ML estimates for possibly hypothetical materials (not first-principles results):

Ag2ZrS3 in C2/m, Se on Ag's site / ML-DD-RSH-CAM (remark: further charges may be stable) / transition level above valence band (0/-1) 1.17 eV
K3TlY2O6 in C2/m, no. 12, O interstitial (O_i) / ML-r²SCAN with HSE06 band edges (remark: further charges may be stable) / transition level above valence band (0/-1) 2.57 eV
Al3CoO6 in Ia-3, no. 206, Zr substituting for Al (Zr_Al) / ML-r²SCAN (remark: further charges may be stable) / transition level above valence band (0/-1) 4.30 eV
BiInTe in P2_1/m, no. 11, In antisite on the Te site (In_Te) / ML-DD-RSH-CAM (remark: further charges may be stable) / transition level above valence band (0/-1) 0.56 eV
YRhO3 in Pnma, no. 62, Rh antisite on the Y site (Rh_Y) / ML-HSE (remark: further charges may be stable) / transition level above valence band (0/-1) 1.62 eV
BiZnVO5 in P2_1/c, no. 14, N substituting for O (N_O) / ML-HSE (remark: further charges may be stable) / transition level above valence band (0/-1) 1.45 eV
Ca3N2 in R32, no. 155, N antisite on the Ca site (N_Ca) / ML-DD-RSH-CAM (remark: further charges may be stable) / transition level above valence band (0/-1) 1.65 eV
Mg2SnSiP4 in I-4, no. 82, Ga substituting for Si (Ga_Si) / ML-r²SCAN with HSE06 band edges (remark: further charges may be stable) / transition level above valence band (0/-1) 0.25 eV
GaN in P63mc, Mg on Ga's site / ML-r²SCAN with HSE06 band edges (remark: further charges may be stable) / transition level above valence band (0/-1) 0.31 eV
Cs2Sc3TlP6S18 in P-1, no. 2, Sc vacancy (V_Sc) / ML-r²SCAN with HSE06 band edges (remark: further charges may be stable) / transition level above valence band (0/-1) 1.03 eV
SrGaAlS4 in P4/nbm, no. 125, N substituting for S (N_S) / ML-HSE (remark: further charges may be stable) / transition level above valence band (0/-1) 1.42 eV
InGaTe3 in Cc, no. 9, Ga vacancy (V_Ga) / ML-r²SCAN+rVV10 with HSE06 band edges (remark: further charges may be stable) / transition level above valence band (0/-1) 0.27 eV
ScSiSe3 in R-3, no. 148, I substituting for Se (I_Se) / ML-HSE (remark: further charges may be stable) / transition level above valence band (0/-1) 2.06 eV
AcCl3 in P63/m, S on Cl's site / ML-r²SCAN+rVV10 with HSE06 band edges (remark: further charges may be stable) / transition level above valence band (0/-1) 2.54 eV
Zn2Ge2AsP3 in C2, no. 5, Li substituting for Zn (Li_Zn) / ML-r²SCAN with HSE06 band edges (remark: further charges may be stable) / transition level above valence band (0/-1) 0.01 eV
SrSnO3 in I4/mcm, Li on Sr's site / ML-DD-RSH-CAM (remark: further charges may be stable) / transition level above valence band (0/-1) 1.86 eV
Ag4CdSi2S7 in Cc, no. 9, Al substituting for Si (Al_Si) / ML-r²SCAN with HSE06 band edges (remark: further charges may be stable) / transition level above valence band (0/-1) 0.23 eV
Zn7BeTeSe7 in P1, Se vacancy / ML-r²SCAN with HSE06 band edges (remark: further charges may be stable) / transition level above valence band (0/-1) 2.11 eV
β-SiB3, Al substituting for Si (Al_Si) / ML-DD-RSH-CAM (remark: further charges may be stable) / transition level above valence band (0/-1) 1.10 eV
Ag2InGaO4 in I-4, no. 82, Ag vacancy (V_Ag) / ML-r²SCAN with HSE06 band edges (remark: further charges may be stable) / transition level above valence band (0/-1) 0.63 eV
BaB2Se4 in Cccm, no. 66, interstitial H atom (H_i) / ML-HSE (remark: further charges may be stable) / transition level above valence band (0/-1) 1.32 eV
HfS2 in P-3m1, no. 164, Nb substituting for Hf (Nb_Hf) / ML-r²SCAN+rVV10 with HSE06 band edges (remark: further charges may be stable) / transition level above valence band (0/-1) 1.47 eV
Sc2PaAsSe3S3 in R3m, no. 160, As antisite on the Se site (As_Se) / ML-HSE (remark: further charges may be stable) / transition level above valence band (0/-1) 0.26 eV
Cu2CdGeSe4 in I-42m, no. 121, Li substituting for Cd (Li_Cd) / ML-HSE (remark: further charges may be stable) / transition level above valence band (0/-1) 0.05 eV